Surrogate-model predictions for real and hypothetical materials (not simulated directly).

compound & space group & method & B_0 [GPa] \\
\hline
Ba4 F9 K1 Mn1 Zr2 & R3m & ML-r2SCAN & 50.3 \\